compound	functional	remark	density [g/cm^3]
a-AlZrLaO$_{x}$N$_{y}$ (Al:Zr:La = 73:14:13, O:N = 62:38)	ML-r²SCAN+rVV10	a learned potential made the glass	4.09
a-Co$_{0.85}$H$_{0.15}$	ML-r2SCAN meta-GGA	a learned potential made the glass	8.40
amorphous Co65B29P6	ML-r2SCAN meta-GGA	a learned potential made the glass	7.82
amorphous Hf85B15 oxynitride with 7% N	ML-r²SCAN+rVV10	a learned potential made the glass	8.78
a-AlSiO$_{x}$N$_{y}$ (Al:Si = 82:18, O:N = 25:75)	ML-r²SCAN+rVV10	a learned potential made the glass	3.12
a-Al$_{0.45}$Si$_{0.08}$Se$_{0.47}$	ML-r²SCAN+rVV10	a learned potential made the glass	3.57
a-TiLaMgO$_{x}$N$_{y}$ (Ti:La:Mg = 74:16:10, O:N = 58:42)	ML-r²SCAN+rVV10	a learned potential made the glass	4.54
Co$_{0.58}$Ti$_{0.19}$Nb$_{0.15}$Fe$_{0.08}$ metallic glass	ML-r2SCAN meta-GGA	a learned potential made the glass	7.93